I41/a CaWO4(001) on Pmc21 ScAlN2(110) [wurtzite (10-10)] was studied in ML-r2SCAN+rVV10 (remark: this method failed a lab check), where its work of separation per unit area equals 1.5 J m-2.
hexagonal WSe2(0001) on a cubic ZnS(100) substrate was studied in ML-r2SCAN+rVV10 (remark: this method failed a lab check), where its work of separation per unit area equals 0.3 J m-2.
Within ML-r2SCAN+rVV10, Fm-3m SnTe(100) on P-3m1 Ag2BaS2(0001) (remark: this method failed a lab check) is found to have a work of separation per unit area of 0.7 J m-2.
Within ML-r2SCAN+rVV10, I41/amd WB(001) on P63mc GaN(10-10) (remark: this method failed a lab check) is found to have a work of separation per unit area of 2.2 J m-2.
P-421m BaSe3(100) on Cmc21 Si2N2O(110) was studied in ML-r2SCAN+rVV10 (remark: this method failed a lab check), where its work of separation per unit area equals 0.9 J m-2.
cubic Pd3Sn(111) on a monoclinic Al2O3(100) substrate was studied in ML-r2SCAN+rVV10 (remark: this method failed a lab check), where its work of separation per unit area equals 0.6 J m-2.
Within ML-r2SCAN+rVV10, Cmcm Zr3AlN(010) on P42/mnm SnO2(100) (remark: this method failed a lab check) is found to have a work of separation per unit area of 5.0 J m-2.
Within ML-r2SCAN+rVV10, hexagonal Re(10-11) on a tetragonal SrTiN2(001) substrate (remark: this method failed a lab check) is found to have a work of separation per unit area of 1.9 J m-2.
cubic LaAlO3(110) on an orthorhombic BaAg2(011) substrate was studied in ML-r2SCAN+rVV10 (remark: this method failed a lab check), where its work of separation per unit area equals 0.9 J m-2.
Within ML-r2SCAN+rVV10, Fm-3m Ag(100) on Pm-3m YAg(111) (remark: this method failed a lab check) is found to have a work of separation per unit area of 2.3 J m-2.
Within ML-r2SCAN+rVV10, cubic YPt3(100) on a cubic Ge(100) substrate (remark: this method failed a lab check) is found to have a work of separation per unit area of 3.5 J m-2.
hexagonal Nb5N6(0001) on a hexagonal LaCu2(0001) substrate was studied in ML-r2SCAN+rVV10 (remark: this method failed a lab check), where its work of separation per unit area equals 2.7 J m-2.
Within ML-r2SCAN+rVV10, CuAu-type NbIr(100) on a pyrite-type PdSb2(111) substrate (remark: this method failed a lab check) is found to have a work of separation per unit area of 3.6 J m-2.
cubic TiN(100) on a rhombohedral Ni3Se2(10-11) substrate was studied in ML-r2SCAN+rVV10 (remark: this method failed a lab check), where its work of separation per unit area equals 1.1 J m-2.
Within ML-r2SCAN+rVV10, R-3 Pd20Te7(01-12) on R-3m RbNdS2(0001) (remark: this method failed a lab check) is found to have a work of separation per unit area of 0.4 J m-2.
cubic OsSi(100) on a cubic SrTiO3(100) substrate was studied in ML-r2SCAN+rVV10 (remark: this method failed a lab check), where its work of separation per unit area equals 2.0 J m-2.
rhombohedral NaLuS2(0001) on a tetragonal BaTiO3(110) substrate was studied in ML-r2SCAN+rVV10 (remark: this method failed a lab check), where its work of separation per unit area equals 0.6 J m-2.
Im-3m W(100) on F-43m ZnTe(111)B, fit 2 was studied in ML-r2SCAN+rVV10 (remark: this method failed a lab check), where its work of separation per unit area equals 2.7 J m-2.
hexagonal MgB2(10-10) on an InSe(0001) [P-6m2] substrate was studied in ML-r2SCAN+rVV10 (remark: this method failed a lab check), where its work of separation per unit area equals 0.7 J m-2.
P-43m Cu3VSe4(110) on Fd-3m C(100) was studied in ML-r2SCAN+rVV10 (remark: this method failed a lab check), where its work of separation per unit area equals 1.3 J m-2.
Within ML-r2SCAN+rVV10, hexagonal Re(10-10) on a tetragonal Ga2AsP(112) [zincblende (110)] substrate, fit 2 (remark: this method failed a lab check) is found to have a work of separation per unit area of 2.9 J m-2.
C2/c LuNbO4(010) on Pm-3m CsPbF3(100) was studied in ML-r2SCAN+rVV10 (remark: this method failed a lab check), where its work of separation per unit area equals 0.7 J m-2.
tetragonal SrHBr(001) on a rhombohedral LaAlO3(01-12) substrate was studied in ML-r2SCAN+rVV10 (remark: this method failed a lab check), where its work of separation per unit area equals 0.5 J m-2.
cubic perovskite RbCaF3(100) on a tetragonal Cu2ZnGeSe4(001) substrate was studied in ML-r2SCAN+rVV10 (remark: this method failed a lab check), where its work of separation per unit area equals 0.5 J m-2.